Estimates, from a fitted model

# ML-estimated static dielectric constant; ML-estimated total thermal conductivity [W/(m K)]; ML-estimated fusion temperature [K]; ML-estimated formation enthalpy [eV/at.]; ML-estimated atomic volume Ω [Å³ per atom]
FeGe(BO3)2: 9 7.3 1354 -2.22 9.04
LiTa0.39Nb0.61O3: 42 3.6 1619 -2.86 10.55
Rb2MgO2 (I4/mmm): 10 1.7 1196 -1.96 19.26
Na3AsCu2O2: 11 1.9 1053 -1.06 16.64
AlTl3Ge3Se6: 26 0.48 758 -0.46 27.4
Ti3Te3SeO12: 42 1.1 1128 -2.05 13.75
ZnCo4CuO8: 11 6.7 1653 -1.30 9.60
PF3: 5.1 1.7 184 -2.43 17.53
MgCoBr2Cl2: 5.5 1.6 744 -1.39 24.8
Ba4Cu2Ge5S17Ag2: 10 0.73 1151 -1.02 24.6
Ba2YbCe0.018Nb0.6Sb0.4O6.036: 28 2.7 2340 -3.29 14.77
KV4BiO12: 19 1.6 1104 -2.24 14.54
Ba2Y2Fe4O11: 26 3.6 1805 -2.64 12.67
Li3Sm2B3O9: 12 2.1 1415 -3.03 10.17
Te0.8S0.2: 33 1.3 639 0.00 31.2
Hf0.25Zr0.25Ti0.1Sn0.25Ge0.15O2: 24 3.1 1852 -2.97 11.32
W6Cl2O11 (Cmcm): 13 9 1653 -1.85 13.28
AlGa2IrO6: 11 6.3 1789 -2.13 9.99
CsPrW2O8: 14 2.1 1566 -2.68 14.87
Ti0.44Sn0.56PbO3: 779 2.4 1516 -2.01 13.19